These calculated values have been blurred a little, so none is exact

approximate HSE06 predicts that Cd on Ga's site next to Mg on Ga's site in wurtzite GaN (space group P63mc) has a (0/-1) level relative to the valence band maximum of 0.53 eV.
approximate HSE06 predicts that a pair made of substitutional N on the O site and substitutional Be on the Ga site (N_O–Be_Ga) in monoclinic gallium oxide (remark: Be_Ga–N_O(+2) has rearranged away from the named sites; the host may rearrange around Be_Ga–N_O(+2); the host may rearrange around Be_Ga–N_O(+3)) has a (+3/+2) level relative to the valence band maximum of 1.58 eV.
approximate HSE06 gives a pair made of F in an interstitial position and substitutional Be on the Si site (F_i–Be_Si) in 4H-silicon carbide (remark: Be_Si–F_i can rearrange into a lower defect) a (-1/-3) level relative to the valence band maximum of 2.55 eV.
approximate HSE06 gives a pair made of substitutional N on the O site and substitutional F on the O site (N_O–F_O) in monoclinic hafnium oxide (remark: at or just beyond a band edge in HSE06) a (-1/-2) level relative to the valence band maximum of 5.65 eV.
approximate HSE06 gives a pair made of the Se vacancy and substitutional Cl on the Se site (V_Se–Cl_Se) in zinc selenide (remark: the host may rearrange around Cl_Se–v_Se(+1)) a (+3/+1) level relative to the valence band maximum of 1.07 eV.
approximate HSE06 gives a pair made of H in an interstitial position and substitutional Al on the Zr site (H_i–Al_Zr) in ordered Hf0.5Zr0.5O2 (space group No. 7) (ordered alloy structure) a (+1/0) level relative to the valence band maximum of 1.07 eV.
approximate HSE06 gives a pair made of substitutional Ti on the Al site and substitutional Li on the Al site (Ti_Al–Li_Al) in aluminum nitride a (-1/-2) level relative to the valence band maximum of 4.56 eV.
approximate HSE06 predicts that S on Si's site next to Zn on Si's site in diamond cubic Si (space group Fd-3m) has a (+1/0) level relative to the valence band maximum of -0.33 eV.
approximate HSE06 gives As on Si's site next to interstitial O in α-quartz SiO2 (space group P3221) (remark: the host may rearrange around As_Si–O_i(-3); As_Si–O_i(-3) may not be converged) a (-1/-3) level relative to the valence band maximum of 6.46 eV.
approximate HSE06 predicts that a pair made of substitutional C on the N site and substitutional Be on the B site (C_N–Be_B) in cubic boron nitride has a (-1/-2) level relative to the valence band maximum of 3.05 eV.
approximate HSE06 predicts that Al on La's site next to N on O's site in hexagonal La2O3 (space group P-3m1) has a (+2/-1) level relative to the valence band maximum of 2.72 eV.
approximate HSE06 gives a pair made of a substitutional As impurity and a substitutional As impurity (As_Ge–As_Ge) in germanium a (+1/0) level relative to the valence band maximum of 0.22 eV.
approximate HSE06 predicts that a pair made of substitutional Ge on the Y site and substitutional Al on the Y site (Ge_Y–Al_Y) in C-type yttrium oxide has a (+1/-1) level relative to the valence band maximum of 3.44 eV.
approximate HSE06 predicts that a pair made of the Al vacancy and substitutional C on the Al site (V_Al–C_Al) in alpha-alumina has a (0/-1) level relative to the valence band maximum of 1.68 eV.
approximate HSE06 gives a pair made of the C self-interstitial and a substitutional Al impurity (C_i–Al_C) in carbon (space group No. 227) a (-1/-2) level relative to the valence band maximum of 3.67 eV.
approximate HSE06 predicts that a pair made of substitutional N on the O site and substitutional Mg on the Zn site (N_O–Mg_Zn) in IGZO (space group No. 10) (ordered alloy structure) (remark: Mg_Zn–N_O(+4) has rearranged away from the named sites; Mg_Zn–N_O(+4) may not be converged) has a (+4/0) level relative to the valence band maximum of 0.81 eV.